Surrogate-model predictions

[ML-estimated r2SCAN+rVV10] Rh (111)/V-terminated VB2 (0001) (aluminium diboride structure) stack (remark: this method has passed no lab check, and failed one on pairs that react): work of separation (WoS) = 6.19 J m-2
[ML-estimated r2SCAN+rVV10] tetragonal Ta4N5 (001) with a fcc Rh (100) overlayer: work of interfacial separation = 3.6 J m-2
[ML-estimated r2SCAN+rVV10] orthorhombic Pt2Ge3 (100) with a hexagonal Ru (10-10) overlayer: work of interfacial separation = 3.93 J m-2
[ML-estimated r2SCAN+rVV10] anti-ThCr2Si2-type La2BiO2 (103) with a tetragonal CuAl2 (110) overlayer: work of interfacial separation = 1.48 J m-2
[ML-estimated r2SCAN+rVV10] Pca21 CoAsS(100) on P4/nmm WO3(001): work of interfacial separation = 0.84 J m-2
[ML-estimated r2SCAN+rVV10] trigonal Pr2O2Se (0001) with a cubic CoGa (110) overlayer (remark: this method failed a lab check: work of separation): work of interfacial separation = 1.05 J m-2
[ML-estimated r2SCAN+rVV10] bcc Mo (110) with an orthorhombic Ta5B6 (010) overlayer: work of interfacial separation = 6.33 J m-2
[ML-estimated r2SCAN+rVV10] antifluorite Rh2P (111) with a rock-salt PaN (111) overlayer: work of interfacial separation = 4.19 J m-2
[ML-estimated r2SCAN+rVV10] cubic BaSe (100) with a hexagonal Pt2Ge (10-11) overlayer (remark: this method failed a lab check: work of separation): work of interfacial separation = 1.18 J m-2
[ML-estimated r2SCAN+rVV10] Pm-3m TbZn(100) on P63/mmc MoTe2(0001) (remark: this method failed a lab check: work of separation): work of interfacial separation = 1.66 J m-2
[ML-estimated r2SCAN+rVV10] tetragonal Ga2AsP (001) [zincblende (100)] with a tetragonal ZrSiSe (001) overlayer (remark: this method failed a lab check: work of separation): work of interfacial separation = 0.29 J m-2
[ML-estimated r2SCAN+rVV10] hexagonal WS2 (0001) with a cubic CoAl (110) overlayer (remark: this method failed a lab check: work of separation): work of interfacial separation = 0.95 J m-2
[ML-estimated r2SCAN+rVV10] cubic Rb2PtCl6 (110) with a cubic Lu2Ti2O7 (110) overlayer: work of interfacial separation = 0.49 J m-2
[ML-estimated r2SCAN+rVV10] bcc W (110) with a tetragonal Cr5B3 (101) overlayer: work of interfacial separation = 5.82 J m-2
[ML-estimated r2SCAN+rVV10] I4/m Ti4O5(001) on R-3m AgInO2(01-12) (remark: this method failed a lab check: work of separation): work of interfacial separation = 1.89 J m-2
[ML-estimated r2SCAN+rVV10] C2/m Ni3Sn4(001) on P-3m1 Pr2O2Se(0001) (remark: this method failed a lab check: work of separation): work of interfacial separation = 0.94 J m-2
[ML-estimated r2SCAN+rVV10] R-3m HgIn(11-20) on Pbcm CaNb2O4(100) (remark: this method failed a lab check: work of separation): work of interfacial separation = 1.22 J m-2
[ML-estimated r2SCAN+rVV10] Fm-3m Ag(100) on Fm-3m PbF2(110) (remark: this method failed a lab check: work of separation): work of interfacial separation = 0.53 J m-2
[ML-estimated r2SCAN+rVV10] rhombohedral MgB9N (0001) with a cubic ZrO2 (111) overlayer: work of interfacial separation = 1.34 J m-2
[ML-estimated r2SCAN+rVV10] fcc Rh (110) with a tetragonal TiGa3 (001) overlayer: work of interfacial separation = 4.81 J m-2
[ML-estimated r2SCAN+rVV10] P-3m1 TiTe2(0001) on P6322 Ni3N(0001): work of interfacial separation = 1.71 J m-2
[ML-estimated r2SCAN+rVV10] tetragonal FePt (001) with a hexagonal CuS (0001) overlayer: work of interfacial separation = 4.18 J m-2
[ML-estimated r2SCAN+rVV10] orthorhombic CaAg (111) with an orthorhombic BaAg2 (011) overlayer: work of interfacial separation = 1.11 J m-2
[ML-estimated r2SCAN+rVV10] cubic CdSe (110) with a hexagonal Nb2GaC (10-10) overlayer (remark: this method failed a lab check: work of separation): work of interfacial separation = 0.96 J m-2